Neural-network predictions for materials that may not exist:

crystal; method; remark; n-type barrier height [eV]
WC-type MoP(0001) on top of cubic GaSb(110); ML-r2SCAN+rVV10 with HSE06 band edges; this method failed a lab check; 0.49
Fd-3m YPt2(100) on I-4 Cu2ZnSnS4(100); ML-r2SCAN+rVV10 with HSE06 band edges; this method failed a lab check; 0.36
Pm-3m NdHg(110) on Cmc21 Bi2SiO5(100); ML-r2SCAN+rVV10 with HSE06 band edges; "this method failed a lab check; 4f levels left out"; 0.88
cubic LaZn(110) on top of tetragonal CuAlS2(110); ML-r2SCAN+rVV10 with HSE06 band edges; this method failed a lab check; 1.13
I4/mmm In(110) on R-3m BaGeF6(11-20); ML-r2SCAN+rVV10 with HSE06 band edges; this method failed a lab check; 1.84
cubic ZrMo2(100) on top of tetragonal SnO2(100), fit 2; ML-r2SCAN+rVV10 with HSE06 band edges; this method failed a lab check; -0.54
orthorhombic Ni2Ge(101) on top of tetragonal Zn3P2(100), fit 2; ML-r2SCAN+rVV10 with HSE06 band edges; this method failed a lab check; 0.85
Im-3m Ta(110) on R-3c NdAlO3(10-11); ML-r2SCAN+rVV10 with HSE06 band edges; "this method failed a lab check; 4f levels left out"; 1.38